These calculated values have been blurred a little, so none is exact

When N on O's site next to Zn on Ga's site in β-Ga2O3 is calculated with approximate HSE06, the association energy for N_O(+2) + Zn_Ga(0) → N_O–Zn_Ga(+2) is 1.33 eV.
When N replacing an O atom next to interstitial F in InGaZnO4 [P2/m] (an ordered alloy) is calculated with approximate HSE06 (remark: N_O–F_i can rearrange into a lower defect), the transition level above valence band (-1/-2) is 2.04 eV.
We ran approximate HSE06 on a vacancy of Be next to a vacancy of Be in wurtzite BeO [P63mc] (remark: v_Be–v_Be(+2) can rearrange into a lower defect; v_Be–v_Be(+1) can rearrange into a lower defect; the host may rearrange around v_Be–v_Be(+1); v_Be–v_Be can rearrange into a lower defect) and found that its thermodynamic charge transition level (+2/+1) from the valence band is 0.22 eV.
When the Ge_In substitutional defect adjacent to C on the O sublattice in bixbyite In2O3 [Ia-3] is calculated with approximate HSE06 (remark: the host may rearrange around C_O–Ge_In(+5); C_O–Ge_In(+5) may not be converged), the position of the +5/+3 level above the VBM is 1.26 eV.
When the Ti interstitial carrying total charge +4 in GeO2 [P3121] (α-quartz) is calculated with approximate HSE06, the activation energy for migration (along [0 0 1]) is 0.77 eV.
When carbon on the nitrogen site next to germanium substituting for gallium in hexagonal GaN is calculated with approximate HSE06, the binding energy for C_N(0) + Ge_Ga(+1) → C_N–Ge_Ga(+1) is 0.77 eV.
We ran approximate HSE06 on a complex of Al in place of one Si atom and an O_N substitution in β-Si3N4 (remark: the host may rearrange around Al_Si–O_N(-2)) and found that its 0/-2 level relative to the VBM is 4.41 eV.
When an O interstitial beside an Al atom occupying a Si site in 4H-SiC is calculated with approximate HSE06, the binding energy with the Fermi level at the conduction band's bottom is -0.41 eV.
When mobile interstitial Si in the 0 charge state in CdTe [F-43m] (zinc-blende) is calculated with approximate HSE06, the migration barrier (in all three dimensions) is 0.15 eV.
When the La_Al–V_Al complex, q = -3 in AlAs (zinc-blende) is calculated with approximate HSE06, the diffusion barrier (in all three dimensions) is 2.39 eV.
We ran approximate HSE06 on yttrium at an aluminum site next to an yttrium atom occupying an aluminum site in w-AlN and found that its binding energy (positive if they attract) (Y_Al(0) + Y_Al(+1) → Y_Al–Y_Al(+1)) is 0.45 eV.
When Ga substituting for Si paired with a Ni interstitial in Si-I is calculated with approximate HSE06, the binding energy (positive if they attract) (Ga_Si(-1) + Ni_i(0) → Ga_Si–Ni_i(-1)) is 0.18 eV.
We ran approximate HSE06 on Na substituting for Sn next to Na on the Sn site in α-SnO and found that its binding energy of the neutral pair is -0.24 eV.
We ran approximate HSE06 on Be on B's site next to C on N's site in h-BN [P63/mmc] and found that its (-1/-2) level measured from the valence band maximum is 3.56 eV.
We ran approximate HSE06 on a single Mg atom replacing Al paired with Zn occupying one Al site at nearest-neighbour distance in sapphire (Al2O3) and found that its association energy for Mg_Al(-1) + Zn_Al(-1) → Mg_Al–Zn_Al(-2) is -0.31 eV.
We ran approximate r2SCAN on Ge interstitial with charge +2 in CaF2 [Fm-3m] (fluorite-type) (remark: r2SCAN's barrier changed by -0.34 eV from the smaller supercell to the larger, so it may not be converged in the cell's size) and found that its kinetic barrier to long-range diffusion (in all three dimensions) is 2.16 eV.